Estimates for ideal, clean interfaces

Compound; Theory; Remark; Result
P21212 Pd7Se4(110) on P63/mmc K3Sb(0001); ML-r²SCAN+rVV10; this method failed a lab check: work of separation; work of interfacial separation 1.07 J/m²
Be(0001) on top of V-terminated VB2(0001) (aluminium diboride structure); ML-r²SCAN+rVV10; this method has passed no lab check, and failed one on pairs that react; work of separation (WoS) 4.8 J/m²
tetragonal AgInSe2(103) covered by rock-salt HoS(100); ML-r²SCAN+rVV10; this method failed a lab check: work of separation; work of interfacial separation 1.07 J/m²
orthorhombic Sr2Nb2O7(010) covered by orthorhombic Sb2Se3(100); ML-r²SCAN+rVV10; -; work of interfacial separation 0.26 J/m²
P-3m1 TiSe2(0001) on Cmce LaOS(201); ML-r²SCAN+rVV10; this method failed a lab check: work of separation; work of interfacial separation 0.4 J/m²
tetragonal K2PtCl4(001) covered by tetragonal Fe2B(001); ML-r²SCAN+rVV10; this method failed a lab check: work of separation; work of interfacial separation 0.15 J/m²
Pnma SrRuO3(100) on P63/mmc Tc(0001); ML-r²SCAN+rVV10; -; work of interfacial separation 2.68 J/m²
hexagonal Ti2InN(0001) covered by orthorhombic MoP2(010); ML-r²SCAN+rVV10; -; work of interfacial separation 3.7 J/m²
hexagonal Hf(10-11) covered by D03 Fe3Al(110); ML-r²SCAN+rVV10; -; work of interfacial separation 3.91 J/m²
perovskite LaLuO3(001) covered by hexagonal MoC(10-10); ML-r²SCAN+rVV10; this method failed a lab check: work of separation; work of interfacial separation 1.82 J/m²
rhombohedral ZnPtF6(01-12) covered by WC-type MoP(0001); ML-r²SCAN+rVV10; this method failed a lab check: work of separation; work of interfacial separation 3.44 J/m²
tetragonal InGaP2(100) [zincblende (110)] covered by hexagonal Mg(0001); ML-r²SCAN+rVV10; this method failed a lab check: work of separation; work of interfacial separation 1.15 J/m²
cubic HfN(100) covered by TaN(11-20) [P-62m]; ML-r²SCAN+rVV10; -; work of interfacial separation 2.94 J/m²
zinc-blende AlSb(110) covered by hexagonal AlB2(10-12); ML-r²SCAN+rVV10; this method failed a lab check: work of separation; work of interfacial separation 1.41 J/m²
Pnma Ca2GeO4(100) on P-3m1 MgAl2C2(10-11); ML-r²SCAN+rVV10; -; work of interfacial separation 1.53 J/m²
F-43m BP(110) on Pnma TlAgTe(001); ML-r²SCAN+rVV10; -; work of interfacial separation 0.84 J/m²
β-Ta2N(0001) covered by cubic Ir(100); ML-r²SCAN+rVV10; -; work of interfacial separation 7.57 J/m²
rhombohedral BaSiF6(11-20) covered by cubic Mo3Ga(111); ML-r²SCAN+rVV10; this method failed a lab check: work of separation; work of interfacial separation 0.59 J/m²
antiperovskite Ti3AlN(110) covered by orthorhombic ZrGe2(010); ML-r²SCAN+rVV10; -; work of interfacial separation 3.94 J/m²
tetragonal SmSF(001) covered by β-FeSi2(010); ML-r²SCAN+rVV10; -; work of interfacial separation 0.95 J/m²
tetragonal InGaSb2(001) [zincblende (100)] covered by hexagonal LaGa2(10-12); ML-r²SCAN+rVV10; this method failed a lab check: work of separation; work of interfacial separation 1.96 J/m²
rhombohedral TlBiTe2(10-14) covered by hexagonal BeO(11-20); ML-r²SCAN+rVV10; -; work of interfacial separation 0.37 J/m²
orthorhombic KCuO2(110) covered by cubic Co2MnSi(110); ML-r²SCAN+rVV10; this method failed a lab check: work of separation; work of interfacial separation 1.03 J/m²
P4/nmm HfSiS(001) on P63/mmc InSe(0001); ML-r²SCAN+rVV10; this method failed a lab check: work of separation; work of interfacial separation 0.29 J/m²